Machine-learning estimates, not calculations

compound & symmetry & system & theory & result \\
\hline
4H-SiC & - & O atom occupying a Si lattice site adjacent to an Al atom occupying a Si lattice site & surrogate HSE06 & association energy (p-type limit, E$_{F}$ = E$_{v}$, positive = bound) 1.06 eV \\
monoclinic HfO2 & P21/c & Fe on Hf's site next to interstitial Li & ML-predicted HSE06 & association energy ($\mathrm{Fe_{Hf}}^{-}$ + $\mathrm{Li_{i}}^{+}$ → ($\mathrm{Fe_{Hf}}$–$\mathrm{Li_{i}}$)$^{0}$, positive = bound) 0.68 eV \\